Estimated by a model fitted to DFT

We ran estimated HSE06 on the La–F complex (La_{Hf}–F_{O}) in monoclinic HfO2 (space group P21/c) and found that its binding energy E_b (F_{O}^{+1} + La_{Hf}^{0} → (F_{O}-La_{Hf})^{+1}, isolated defects minus complex) is 0.33 eV. We ran surrogate HSE06 on Co on Si's site next to interstitial Fe in 4H-SiC (space group P63mc) and found that its binding energy E_b (Fermi level in the middle of the gap, isolated defects minus complex) is 1.7 eV. When the Li–O complex (Li_{i}–O_{As}) in zinc-blende GaAs is calculated with estimated HSE06, the binding energy E_b (O_{As}^{+1} + Li_{i}^{+1} → (O_{As}-Li_{i})^{+2}, isolated defects minus complex) is -0.14 eV. When the Co–Mo complex (Co_{i}–Mo_{Al}) in wurtzite AlN is calculated with surrogate HSE06, the binding energy E_b (Mo_{Al}^{0} + Co_{i}^{+1} → (Mo_{Al}-Co_{i})^{+1}, isolated defects minus complex) is 0.73 eV.